Predictions of a model fitted to DFT

Compound; Space group; System; Functional; Remark; Result
La2Sn5/AlGaN2(0001) metal-semiconductor junction; -; -; ML-r2SCAN with HSE06 band edges; this method failed a lab check; electron barrier 1.51 eV
(1 0 0)-oriented CaZrV2O8 surface; C2/c; -; ML-r2SCAN+rVV10; -; ionization potential 7.49 eV
amorphous Se0.69Sb0.21S0.1; -; -; ML-HSE06 hybrid DFT; a learned potential made the glass; estimated gap without tail states 1.55 eV
Hf3Fe2Rh; P4/mmm; Hf migration by the vacancy mechanism, path: the easiest; ML-r2SCAN on a learned potential's paths; -; migration barrier 1.37 eV
Al4As2O9; Fdd2; -; ML-r2SCAN meta-GGA; -; hole mass 5.0 m_e
amorphous As82La18 oxynitride with 16% N; -; -; an ML model of a learned potential; -; density 4.44 g/cm³
SnO2; R3m; O migration by the interstitial mechanism, path: the easiest; ML-r2SCAN+rVV10 on a learned potential's paths; -; migration barrier 1.24 eV
Cr2Cu3Bi5Ir5O25; P2/m; -; ML-HSE06 hybrid DFT; -; estimated band gap 0.00 eV
Sn; I4_1/amd; dilute solid solution of germanium; ML-r2SCAN meta-GGA; -; heat of solution from its element 0.47 eV
HfNi2Si2/AlSb(110) metal-semiconductor junction; -; -; ML-r2SCAN meta-GGA; -; interface energy 1.17 J/m²
LaInO3/BaZrxSn1−xO3 (x = 0.25) heterojunction on a (001) PbSnO3 substrate; -; -; an ML model of a dielectric-dependent hybrid+SOC; this method failed a lab check; hole barrier from the first layer into the second 0.67 eV
RbSn2(AsO4)3; R-3c; -; ML-rev-vdW-DF2; -; formation energy -1.56 eV/atom
HfTi2TaN4; P6_3/mmc; -; ML-r2SCAN meta-GGA; -; estimated band gap 0.00 eV
Y2Sb4Te6S3; Pnma; -; ML-r2SCAN+rVV10; without LO-TO splitting; highest zone-center phonon 302 cm-1
Gd2O3; Ia-3; Gd migration by the interstitial mechanism, charge: 3, path: the easiest; ML-r2SCAN on a learned potential's paths; -; migration barrier 1.54 eV
Sr2AuVP; P21/m; -; ML-HSE06 hybrid DFT; -; estimated band gap 0.00 eV